Approximate values: calculated results with some random noise added.

For Ag migration by the interstitial mechanism in TiO2 (P42/mnm, rutile, charge +1), the approximate DFT-HSE06 migration barrier height along [0 0 1] is 0.84 eV.
The metastable (+1/0) defect level below the bottom of the conduction band obtained with approximate DFT-HSE06 for a Cl-for-S substitution neighboring a Cl-for-S substitution in zinc-blende ZnS (#216) (remark: the host may rearrange around Cl_S–Cl_S(0)) is 1.4 eV.
As for a substitutional Bi impurity neighboring a substitutional Pt impurity in silicon (remark: at or just beyond a band edge in HSE06), the (+2/+1) defect level below the bottom of the conduction band with approximate DFT-HSE06 comes out at 1.31 eV.
Next is Hf2Pd on ZnO(0001) (remark: this method failed its lab check), where approximate r²SCAN with HSE06 band edges puts the Schottky barrier Φn at about -0.34 eV.
The approximate DFT-r2SCAN result for the association energy (positive = bound) for (Si_N-V_N)[0] formed from Si_N[+1] + V_N[-1] of Si on the N site neighboring the N vacancy in beta-silicon nitride (#176) is about 2.5 eV.
This section concerns Y on Al's site next to interstitial O in alpha-Al2O3 (R-3c), whose association energy (positive = bound) for neutral defects in approximate DFT-HSE06 is about 0.58 eV.
Applied to the junction between In0.75Al0.25P and Si0.03125Ge0.96875 on Ge(110) (remark: this method failed a lab check: barrier for electrons), approximate HSE06 + SOC gives the conduction band step from In0.75Al0.25P to Si0.03125Ge0.96875 as -0.2 eV.
Entry for Hf solute in W at 900 K: approximate DFT-r2SCAN segregation energy at the most favorable site = about -1.02 eV.
Estimated activation barrier for 3D migration (upper bound) for S migration by the vacancy mechanism in HfO2 (P21/c, monoclinic, on O's site, paired with a vacancy of O, charge +2) (approximate DFT-r2SCAN): 2.64 eV.
With approximate dielectric-dependent hybrid + SOC, the valence band step from β-Ga2O3 to β-Al0.5In0.5GaO3 for the junction between β-Al0.5In0.5GaO3 and β-Ga2O3 on β-Al0.5In0.5GaO3(010) (remark: this method failed a lab check: barrier for holes) is -0.06 eV.
For diffusion of interstitial As in θ-alumina (charge state -1), we find the approximate DFT-r2SCAN Em in the (2 0 -1) plane (upper bound) to be about 3.23 eV.
Note that the approximate DFT-r2SCAN interface segregation energy E_seg with respect to bulk Si for F as an interstitial at the interface of Si0.5Ge0.5 on Si(110) (1.19×10¹⁴ per cm²) (remark: the alloy is an ordered stand-in) is -0.11 eV.
For the activation barrier for 3D migration (upper bound) for Cl migration by the interstitial mechanism in GeO2 (P42/mnm, rutile, charge -1) (remark: In r2SCAN a form with the displaced host atom further from the guest, or the host further rearranged, lies up to 0.3 eV below the lowest compact form), the approximate DFT-r2SCAN value is about 0.38 eV.
Here the (-2/-4) defect level below the bottom of the conduction band for a Si-for-Al substitution neighboring the La vacancy in rhombohedral lanthanum aluminate (#167) (remark: at or just beyond a band edge in HSE06) is given by approximate DFT-HSE06 as -0.52 eV.
